About these data: all values are estimated by a machine-learned model of the named method and are neither calculated nor measured. Some random noise has been added.

Surrogate r2SCAN | a film of Fe(110) on CaO(001) (rock salt structure) with Al at an areal density of 8.8 nm^-2 at the interface (remark: not checked against measurements) | interfacial work of separation | about 1.4 J/m²
For a system consisting of a film of Al(001) on Al2O3(0001) (corundum structure) with a sheet density of 1.0e15 B atoms per cm² at the interface (remark: not checked against measurements), the surrogate r2SCAN impurity-modified work of separation is 0.7 J/m².
Using surrogate r2SCAN, we find that the relaxed interfacial work of separation for Co(0001) on rock salt-type TiN(110) with an amount of P equivalent to 0.17 ML between them (remark: not checked against measurements) is 3.2 J/m2.
Note on Ag(111) on Sr-ended SrHfO3(010) (orthorhombic perovskite structure) with 2.0 atoms/nm² of Ti trapped beneath the film (remark: this method failed a lab check: a work of adhesion's change between two substrates): film-substrate work of separation (including relaxation, with the impurity remaining on the surface where it is more stable) with surrogate r2SCAN+rVV10 is 1.34 J/m².
Estimated relaxed work of adhesion for the interface between Bi(0001) and Mo-ended SrMoO3(001) (cubic perovskite structure) containing an amount of Cl equivalent to 1.67 ML (remark: this method has passed no lab check, and failed one on pairs that react) (surrogate r2SCAN+rVV10): 1.00 J/m2.
For an overlayer of Bi(0001) on MnP-type NiGe(011) with 4.2 atoms/nm² of S at the buried interface (remark: not checked against measurements), the surrogate r2SCAN work of separation is 0.12 J/m2.
Method: surrogate r2SCAN; property: relaxed interfacial work of separation; structure: Ni(001) on β-YF3-type YF3(111) with an amount of O equivalent to 0.67 ML between them (remark: not checked against measurements); value: about 0.4 J/m².
This section concerns TiAl(101) in contact with Ti-ended Ti2SnC(0001) (211 MAX structure) across an interface containing 1.2e15 B atoms per square centimetre (remark: not checked against measurements), whose work of separation after relaxation in surrogate r2SCAN is 4.5 J/m2.
For a system consisting of Pt(111) on MgO(110) (rock salt structure) with O at 9.2 atoms per nm² where the two meet (remark: not checked against measurements), the surrogate r2SCAN relaxed separation energy per unit area is 1.6 J/m2.
Result for the Au(001)-on-HfO2(111) (baddeleyite structure) interface carrying 3.1 atoms of B per square nanometre (remark: this method failed a lab check: a work of adhesion's change between two substrates), surrogate r2SCAN+rVV10 level, relaxed work of separation (cost per unit area of detaching the film, with the impurity on the more favourable face): 1.38 J/m².
The value we adopt for the surrogate r2SCAN relaxed film-substrate work of separation of the Al(111)/B-ended AlB2(0001) (aluminium diboride structure) boundary decorated with 8.6e14 C atoms per square centimetre (remark: not checked against measurements) is about 1.1 J/m².
